Within ML-r²SCAN with HSE06's shift, amorphous As80P20 oxynitride with 70% N (remark: a learned potential made the glass; this method failed a lab check) is found to have a predicted Tauc bandgap E_g of 3.30 eV.
glassy Si–Sr–Y–O (23.4 at.% Si, 8.9 at.% Sr, 4.8 at.% Y and 62.9 at.% O) was studied in ML-r²SCAN with HSE06's shift (remark: a learned potential made the glass; this method failed a lab check), where its predicted Tauc bandgap E_g equals 6.42 eV.
Within ML-r²SCAN with HSE06's shift, glassy Ta–Ti–Sr–Te–O (13.4 at.% Ta, 9.9 at.% Ti, 9.6 at.% Sr, 1.4 at.% Te and 65.7 at.% O) (remark: a learned potential made the glass; this method failed a lab check) is found to have a predicted Tauc bandgap E_g of 4.38 eV.
amorphous Na94Ni6 oxide was studied in ML-r²SCAN with HSE06's shift (remark: a learned potential made the glass; this method failed a lab check), where its predicted Tauc bandgap E_g equals 2.78 eV.